To the reader: each result here is what a machine-learned model estimates the named functional would give, not a calculation or measurement. Some random noise has been added.

When Al occupying one Si site located at the Si(001)/Zr3Ga2 (relaxed from COD 1522710) boundary (remark: an idealized interface) is treated with ML-r2SCAN, the interface segregation energy is -0.88 eV.
Property: segregation energy (minimum dopant energy over interface sites minus its energy within the semiconductor); system: an extra vanadium atom between lattice sites at the interface between LaSi2 and SiGe(001) (remark: an idealized interface); ML-r2SCAN value: -1.6 eV.
Checked the ML-r2SCAN segregation energy (energy change on moving the dopant from inside the semiconductor to its most stable interface site) for the Pt interstitial at the buried interface of TaRu-covered SiGe(001) (remark: an idealized interface) and got -2.24 eV.
The ML-r2SCAN prediction for the interfacial segregation energy of substitutional N at the interface of TaB2 on Si(111) (remark: an idealized interface) is -3.0 eV.
In the case of the Ni_i defect at an interface site in the amorphous Sc0.8Y0.2O1.5/Si(001) stack (remark: an idealized interface; a learned potential made the glass), the interface segregation energy (referenced to the dopant inside the semiconductor, negative if the best interface site attracts it) from ML-r2SCAN is -0.11 eV.
For a system consisting of a single Ru interstitial at the junction of Pd and Si(111) (remark: an idealized interface), the ML-r2SCAN interfacial segregation energy is about -1.88 eV.
Modelling the CoSi/Ge(111) interface with P substituting for Ge (remark: an idealized interface) with ML-r2SCAN, one finds that the best-site segregation energy is about -1.6 eV.
If you need the segregation energy per atom (most stable interface position minus a position inside the semiconductor) for a substitutional In atom at the interface of Si(110) with an overlayer of TiPt3 (relaxed from COD 1539263) (remark: an idealized interface), ML-r2SCAN gives -1.6 eV.
With ML-r2SCAN, the interface segregation energy for substitutional Ge at the plane of contact between NbPt2 (relaxed from COD 1523673) and Si(111) (remark: an idealized interface) is about 0.2 eV.
For a system consisting of a single O interstitial at the amorphous SiO1.22N0.52/SiGe(001) interface (remark: an idealized interface; a learned potential made the glass), the ML-r2SCAN segregation energy (minimum dopant energy over interface sites minus its energy within the semiconductor) is -1.8 eV.
The ML-r2SCAN functional places the minimum segregation energy (interface minus semiconductor interior, at the most favourable site) for substitutional Se at the plane of contact between ScPt3 and Si(111) (remark: an idealized interface) at about -1.8 eV.
For interstitial Nb sitting between the ScGe film and the Si(110) surface (remark: an idealized interface), the segregation energy (negative when the best interface site is more stable than a site inside the semiconductor) at the ML-r2SCAN level of theory is -2.6 eV.
Here the segregation energy (best interface site versus semiconductor bulk, negative values favour pile-up) for a single Ni interstitial placed at the NiGa (CsCl type)-on-Si(001) interface (remark: an idealized interface) is given by ML-r2SCAN as about -1.9 eV.
ML-r2SCAN | the Sc5Sn3/Si(001) heterointerface hosting substitutional Sn (remark: an idealized interface) | dopant segregation energy | -0.33 eV
For the Mn interstitial at the Hf5Ga3/SiGe(110) interface (remark: an idealized interface), the bulk-to-interface segregation energy expected from ML-r2SCAN is -3.23 eV.
The ML-r2SCAN number for the interfacial segregation energy of a single Cl interstitial at the interface that Si(001) forms with HfH2 (remark: an idealized interface) is -2.38 eV.
